Machine-learning estimates, not calculations

With surrogate r²SCAN+rVV10, we obtain for P63/mmc Ti2GaN(0001) on P63/mmc Ti3AlC2(0001) a work of separation of 4.9 J/m2. With surrogate r²SCAN+rVV10, we obtain for AgBr(100) [Fm-3m] covered by ThO₂(111) [Fm-3m] a work of separation of 0.5 J/m2. With surrogate r²SCAN+rVV10, we obtain for ZrS(001) [P4/nmm] covered by NbIr(100) [P4/mmm] a work of separation of 2.3 J/m2. With surrogate r²SCAN+rVV10, we obtain for PtSb(10-11) [P6₃/mmc] covered by Y₂C(0001) [R-3m] a work of separation of 3 J/m2. With surrogate r²SCAN+rVV10, we obtain for NbN(100) [Fm-3m] covered by SrHg(110) [Pm-3m] a work of separation of 1.3 J/m2. Calculations on BaO(100) [Fm-3m] covered by CoGa(110) [Pm-3m] with surrogate r²SCAN+rVV10 (remark: this method failed a lab check: work of separation) yield a work of separation of 0.7 J/m2. Calculations on the Ti-terminated Ti₃SiC₂(0001) (312 MAX type)/Ti(0001) interface with surrogate r²SCAN+rVV10 (remark: this method has passed no lab check, and failed one on pairs that react) yield a work of separation of 4.1 J/m2. Calculations on Fm-3m NbC(100) on P42/mnm IrO2(100) with surrogate r²SCAN+rVV10 yield a work of separation of 3 J/m2. Calculations on HfO₂(11-1) [P2₁/c] covered by NbN(10-12) [P-6m2] with surrogate r²SCAN+rVV10 (remark: this method failed a lab check: work of separation) yield a work of separation of 2.4 J/m2. Calculations on P63/mmc Mg(0001) on Pnma CaSnO3(100) with surrogate r²SCAN+rVV10 (remark: this method failed a lab check: work of separation) yield a work of separation of 2.4 J/m2. Calculations on BaHfN₂(001) [P4/nmm] covered by YSi(001) [Cmcm] with surrogate r²SCAN+rVV10 (remark: this method failed a lab check: work of separation) yield a work of separation of 1.1 J/m2. With surrogate r²SCAN+rVV10, we obtain for BaSe(100) [Fm-3m] covered by La₂O₃(0001) [P-3m1] a work of separation of 0.6 J/m2.